Estimates for ideal, clean interfaces

According to surrogate r²SCAN+rVV10, MgAg(110)/magnesium antimonide (10-11) (remark: this method failed a lab check: work of separation) has a work of separation of 0.92 J/m².
At the surrogate r²SCAN+rVV10 level, thulium(10-11)/yttrium dihydride (111) shows a work of separation of 1.88 J/m².
At the surrogate r²SCAN+rVV10 level, PdCoO2(0001)/magnesium pyrovanadate (010) (remark: this method failed a lab check: work of separation) shows a work of separation of 1.8 J/m².
At the surrogate r²SCAN+rVV10 level, thorium oxytelluride (001)/ruthenium diselenide (100) shows a work of separation of 1.13 J/m².
At the surrogate r²SCAN+rVV10 level, hexagonal lanthanum(0001)/zinc germanium nitride (100) (remark: this method failed a lab check: work of separation) shows a work of separation of 2.93 J/m².
At the surrogate r²SCAN+rVV10 level, TiTc(111)/α-W(110) shows a work of separation of 5.13 J/m².
At the surrogate r²SCAN+rVV10 level, copper(111)/hafnium dodecaboride (111) shows a work of separation of 4.16 J/m².
According to surrogate r²SCAN+rVV10, ruthenium aluminide (110) on top of N-terminated molybdenum mononitride (11−20) (δ-MoN type) (remark: this method has passed no lab check, and failed one on pairs that react) has a work of separation of 2.65 J/m².